# Surrogate-model predictions for real and hypothetical materials (not calculations)

ML-HSE06 run on Al2 Cs1 Ga1 Rb2 Te6 (space group P2₁/c) finished: high-frequency dielectric constant = 4.9
ML-r²SCAN+U and HSE06 run on F6 K2 Ni1 Zn1 (space group Fm3̄m) finished: high-frequency dielectric constant = 2.3
ML-r²SCAN and r²SCAN+rVV10 run on Hg1 Ra1 Se4 Sr2 (space group P2/m) finished: high-frequency dielectric constant = 5.7
ML-r²SCAN run on As2 Ba1 (space group C2) finished: high-frequency dielectric constant ε_∞ (r2SCAN) = 12
ML-HSE06 run on F6 Ni1 Sr1 Zn1 (space group P3̄1c) finished: high-frequency dielectric constant = 2.1
ML-r²SCAN run on La1 Na1 P4 Pb1 S12 Sn1 (space group P1) finished: high-frequency dielectric constant = 6.1
ML-r²SCAN and r²SCAN+rVV10 run on In4 Se7 Sn1 (space group C2/c) finished: high-frequency dielectric constant = 7.5
ML-r²SCAN+U+rVV10 and HSE06 run on H2 O2 Sb1 (space group P3̄m1) finished: high-frequency dielectric constant = 3.9
ML-r²SCAN and HSE06 run on Ge1 S7 V1 Y3 (space group P6₃) finished: high-frequency dielectric constant = 7.3
ML-r²SCAN run on K8 O20 Sc1 Ti1 V5 (space group C222) finished: high-frequency dielectric constant = 3.1
ML-r²SCAN+U and PBEsol+U run on O5 V3 (space group Cc) finished: high-frequency dielectric constant = 11
ML-HSE06 run on C1 Cd1 N2 (space group I4̄2d) finished: high-frequency dielectric constant = 3.5